Values estimated by a neural network for real and hypothetical materials (not calculations):

ML-r²SCAN+rVV10 run on a-Zn₄Ge₂₈Te₆₈ (at.%) (remark: a learned potential made the glass) finished: dens. = 5.4 g/cc
ML-r²SCAN+rVV10 run on a-Ag₃Te₄₄Se₅₃ (at.%) (remark: a learned potential made the glass) finished: dens. = 5.2 g/cc
ML-r2SCAN meta-GGA run on Fe₇₆W₅B₁₉ metallic glass (at.%) (remark: a learned potential made the glass) finished: dens. = 8.2 g/cc
ML-r²SCAN+rVV10 run on a-(Ta₂O₅)₀.₃₉₉(SiO₂)₀.₆₀₁ (remark: a learned potential made the glass) finished: dens. = 5.3 g/cc